Surrogate-model predictions:

With ML-r2SCAN+U, we obtain for the CuCrSbO₆ (110) surface (#102) an ionisation energy of 7.12 eV.